Estimated by a model fitted to DFT

formula	system	method	energy released by the reaction Y_Hf(-1) + Li_i(-1) → Y_Hf–Li_i(-2) [eV]
monoclinic HfO2	yttrium substituting for hafnium paired with interstitial lithium	ML-predicted HSE06	-0.02